Estimates, from a fitted model

For each compound: ML-estimated enthalpy of formation from the elements [eV/atom]; ML-estimated thermal conductivity λ [W/m·K]; ML-estimated Debye temperature [K]
NaYb3TeF14 is -3.52 1.35 302
La3Bi5O12 is -2.21 1.17 273
trisodium phosphate is -2.51 2.47 481
ScTmTe3 [Pnma, orthorhombic] is -1.46 1.01 203
Li6Cr3In3P2S17 is -0.95 1.43 293
ordered Rb0.75Na0.25I is -1.66 0.99 117
Bi3InCoS7 [P6_3, hexagonal] is -0.44 0.72 208
V2H5 is -0.14 24.4 673
Li24Ge136 is -0.06 14.2 323
OsPd3 is 0.09 57 337
Mg2H3F is -1.18 7.9 691
NaZnN is -0.23 7.1 461
Rb8Sn44 is -0.17 8.7 166
europium digermanide [P6/mmm, hexagonal] is -0.62 8.5 238
FeMoNO7 is -1.33 2.15 293
Cu0.3Pd0.3In0.2Sn0.2 is -0.38 37.1 239
KErH4 is -0.49 3.52 319
Zr0.6Hf0.4As2 is -0.92 3.83 363
Mg2Pd [I4/mcm, tetragonal] is -0.52 65 304
Y5Ir2 is -0.64 1.21 201
Rb2HgCl4 is -1.64 0.62 114
DyFO is -4.22 5.1 403
AlAuF6 is -2.36 3.00 299
Na3YbSi2O7 is -2.99 3.53 482
Mn0.1Co0.9S0.89 is -0.54 6.3 407
Hf14Pt51 is -0.97 21.9 279
CaLa2Si3AgRh is -0.76 10.8 304
MnH4NO4 is -0.87 1.54 326
TePd2 is -0.36 10.9 195
OV4 is -0.85 20.7 464
indium(III) chloride [P2_1/c, monoclinic] is -1.39 1.53 165
EuO2 is -2.91 5.4 386